README: all listed values are machine-learned estimates of what the stated method would give and should not be cited as calculations or measurements. Some random noise has been added.

The ML-predicted HSE prediction for the binding energy (positive if they attract) (between neutral defects) of tantalum at an interstitial site complexed with selenium on a lattice site (Ta(i)–Se(Si)) in Si is 0.9 eV.
Next is the complex formed when an extra carbon atom between lattice sites joins a vacancy with three Zn on neighbouring lattice sites in diamond cubic Si (Fd-3m), where ML-predicted HSE puts the interstitial binding energy (relative to the existing neutral cluster and a distant neutral interstitial, positive if bound) at about 3.5 eV.
Method: ML-predicted HSE; property: pair binding energy for neutral pair from neutral constituents (> 0 is attractive); structure: the hafnium–zinc complex (Hf_Si–Zn_i) in zinc-blende Si0.5Ge0.5 (an ordered alloy); value: about 2.6 eV.
For the complex formed when one platinum atom in an interstitial position joins a complex of one vacancy and one Se on adjoining lattice sites in diamond cubic Si (Fd-3m) (remark: all defects neutral), the stepwise interstitial binding energy expected from ML-predicted HSE is about 4.3 eV.
For interstitial B next to interstitial Ta in diamond cubic Si (Fd-3m), the binding energy of the complex (energy released on pairing) for neutral pair from neutral constituents at the ML-predicted HSE level of theory is 2.1 eV.
Property: association energy for neutral pair from neutral constituents (energy released on pairing); system: the Cl<sub>Ge</sub>-H<sub>i</sub> associate in Ge; ML-predicted HSE value: 2.2 eV.
For the association energy (neutral pair from neutral constituents, positive = bound) for S on Ge's site next to interstitial Al in zinc-blende SiGe (F-43m, an ordered alloy), the ML-predicted HSE value is about 2.2 eV.
At the ML-predicted HSE level, the binding energy of the complex (neutral defects, positive if bound) for the Mn–Cd complex (Mn(Ge)–Cd(Ge)) in zinc blende SiGe (an ordered alloy) is 0.83 eV.
Note on a pair made of substitutional S on the Si site and substitutional Ca on the Si site (S_Si–Ca_Si) in zinc-blende SiGe (modeled as an ordered alloy): binding energy (neutral pair from neutral constituents, energy cost of separating the pair) with ML-predicted HSE is about 1.65 eV.
For the association energy (neutral pair from neutral constituents, positive = bound) for substitutional Ga neighboring interstitial Au in diamond cubic silicon, the ML-predicted HSE value is 1.26 eV.
Checked the ML-predicted HSE binding energy for neutral defects (energy released on pairing) for Li on Ge's site next to interstitial Au in diamond-cubic Ge (Fd-3m) and got 3.4 eV.
Modelling Pt on Si's site next to interstitial Al in zinc-blende SiGe (F-43m, an ordered alloy) with ML-predicted HSE, one finds that the pair binding energy (neutral pair from neutral constituents, isolated defects minus complex) is 2.1 eV.
For reference, the ML-predicted HSE binding energy (positive if they attract) (between neutral defects) for Pt_{i}–Ti_{i} in α-germanium is 0.70 eV.
For Cu on Si's site next to N on Si's site in zinc-blende SiGe (F-43m, an ordered alloy), ML-predicted HSE gives the binding energy of the complex (neutral defects, positive means attraction) as 1.0 eV.
ML-predicted HSE puts the incremental interstitial binding energy for the Te2V complex in silicon after capturing an interstitial chromium atom (remark: all defects neutral) at 1.3 eV.
